Estimated by a model fitted to DFT

According to ML-predicted r²SCAN+rVV10, R32 Ni3Se2(11-20) on Pm-3m LiTl(110) has a separation work of 2.1 J/m^2.

At the ML-predicted r²SCAN+rVV10 level, F-43m BAs(110) on P-3m1 CaCd2As2(0001) shows a separation work of 0.5 J/m^2.

According to ML-predicted r²SCAN+rVV10, Hf₅Ge₃(10-10) on a Ti₃AlN(100) substrate has a separation work of 3.4 J/m^2.

According to ML-predicted r²SCAN+rVV10, Li₂O(111) on a Ca₃AsN(110) substrate has a separation work of 0.7 J/m^2.

At the ML-predicted r²SCAN+rVV10 level, Ba₃SnO(110) on a Nb₃B₂(110) substrate shows a separation work of 1.5 J/m^2.

At the ML-predicted r²SCAN+rVV10 level, Fm-3m TiC(100) on Im-3m Mo(110) shows a separation work of 4.3 J/m^2.

At the ML-predicted r²SCAN+rVV10 level, Cu₂ZnSiS₄(010) on an As₂Te₃(001) substrate shows a separation work of 0.3 J/m^2.

According to ML-predicted r²SCAN+rVV10, Ni₃Se₂(10-11) on a Ba₂ZrO₄(001) substrate (remark: this method failed a lab check: work of separation) has a separation work of 0.9 J/m^2.

According to ML-predicted r²SCAN+rVV10, Mo(110) on HfGeO4(112) (scheelite structure) (remark: this method failed a lab check: a work of adhesion's change between two substrates) has an ideal work of separation (W_sep) of 2.8 J/m^2.

At the ML-predicted r²SCAN+rVV10 level, Nd₂O₃(01-11) on a t-ZrO₂(100) substrate shows a separation work of 1.7 J/m^2.

According to ML-predicted r²SCAN+rVV10, FeAs₂(010) on a MgI₂(0001) substrate has a separation work of 0.2 J/m^2.

According to ML-predicted r²SCAN+rVV10, ZrNi₃(10-10) on a ZrSi₂(010) substrate has a separation work of 4.9 J/m^2.

At the ML-predicted r²SCAN+rVV10 level, CuGaS₂(110) on a K₂S(110) substrate shows a separation work of 0.7 J/m^2.

According to ML-predicted r²SCAN+rVV10, Pt(110) on a WC(10-11) substrate has a separation work of 5.1 J/m^2.

According to ML-predicted r²SCAN+rVV10, Sr(111)/rock salt-type ZrC(001) (remark: this method has passed no lab check, and failed one on pairs that react) has an ideal work of separation (W_sep) of 1.2 J/m^2.

At the ML-predicted r²SCAN+rVV10 level, Pa-3 PdAs2(100) on Fm-3m Co2MnGa(100) shows a separation work of 2.9 J/m^2.